formula; symmetry; case; functional; remark; result
TaNi2Ga/AlGaAs2(001) contact; -; -; ML-r2SCAN with HSE06 band edges; this method failed a lab check; ΦBn 0.87 eV
cesium thallium cadmium telluride CsTl3Cd6Te8; P-3m1, no. 164; -; ML-r2SCAN+rVV10; -; shear modulus 12.4 GPa
amorphous Si88Al12 oxynitride with 84% N; -; -; ML-r2SCAN+rVV10; a learned potential made the glass; E_form -1.36 eV/atom
Cs2GaB2Se6; Pc, no. 7; temperature: 300; ML-r2SCAN+rVV10; -; mean κ_lat at 300 K with no phonon–isotope scattering (r2SCAN phonon BTE) 0.34 W/m-K
SrLiCaAgO3; Fdd2, no. 43; at T = 300 K; ML-DFT (r2SCAN); -; lattice thermal conductivity without isotope scattering 2.33 W/m-K
lead mercury sulfide Pb26HgS27; Fm-3m, no. 225; (100)-oriented surface; ML-r2SCAN+rVV10; -; E_vac − E_VBM 4.59 eV
intermetallic Mg3GaSn2Ir3; Cm, no. 8; -; ML-DFT (r2SCAN); -; E_f -0.41 eV/atom
C17H11Cl2N3O; P-1, no. 2; substitutional Tb impurity at the N site, in the growth limit that most favours this defect; ML-r2SCAN with HSE06 band edges; further charges may be stable; E_form (EF at midgap) 4.50 eV
Al3Cd3Ag6Ge3As31; I-4; Fe on Al's site; ML-r2SCAN+rVV10 with HSE06 band edges; further charges may be stable; charge-state transition level (+1/0) referenced to the VBM 0.08 eV
intermetallic NbCo3; Pm-3m, no. 221; (110)-oriented surface; ML-DFT (r2SCAN); -; work function 4.30 eV
Ge–Hg0.375Zn0.625Se heterointerface on a (110) Ge substrate; -; -; ML-HSE06 with spin–orbit coupling; this method failed a lab check; ΔEv (Ge relative to Hg0.375Zn0.625Se) 0.90 eV
Ta2WSe2S4; P3m1, no. 156; -; ML-r2SCAN+rVV10; -; E_f -0.98 eV/atom